Values estimated by a neural network for real and hypothetical materials (not first-principles results):

ML-DD-RSH-CAM run on orthorhombic Al2Mo3O12, H_i center (remark: further charges may be stable) finished: trap level Et − Ev (+1/0) = 5.0 eV
ML-r2SCAN+rVV10, quasi-harmonic to first order run on Ba3YHf2BeTeS3 (space group P-6m2) finished: r2SCAN-calculated average linear thermal expansivity at T = 300 K = 11 ppm/°C
ML-r2SCAN with HSE06 band edges run on CuGaS2 (space group I-42d), Mg_Ga center (remark: further charges may be stable) finished: trap level Et − Ev (0/-1) = 0.1 eV
ML-r²SCAN run on Ba20Ga16Fe3Au (space group P3m1) finished: bare plasma frequency ωpl = 1.1 eV